Estimates, from a fitted model

For each compound: ML-estimated optical refractive index; ML-estimated heat of formation [eV/atom]; ML-estimated melting point [kelvins]; ML-estimated bandgap [electron volts]; ML-estimated isotropic shear modulus [GPa]
LiEuF3 is 1.58 -3.75 1264 3.7 40.3
Tl2MgZr2O14H12 is 1.81 -1.59 795 3.5 25.2
Eu2Si2O7 is 1.84 -3.37 1901 3.4 54
CaH2CBrO3 is 1.70 -1.71 817 4.4 17.5
Rb3LuP2O8 is 1.62 -2.91 1618 7.2 29.8
K3GaC6N6 is 1.44 -0.18 450 6.9 4.41
Rb2CaF4 is 1.39 -3.49 1200 10.3 18.3
H2KO4V is 1.71 -1.87 708 3.3 13.4
Na0.3Ag0.7F is 1.64 -1.62 740 3.5 13.8
Cs2MnCl4 is 1.63 -2.06 840 5.1 8.9
LaHO2 is 1.91 -2.81 1530 5.3 34.5
NiMoH12O10 is 1.66 -1.17 583 3.4 15.9
CsF3Mn0.4Zn0.6 is 1.53 -2.93 1061 6.1 27.2
KAlS2 is 1.91 -1.56 1266 4.5 12.0
BSi2HO6 is 1.55 -2.71 1040 7.9 49.5
Ag2Ca(CO3)2 is 1.81 -1.58 1062 3.7 22.5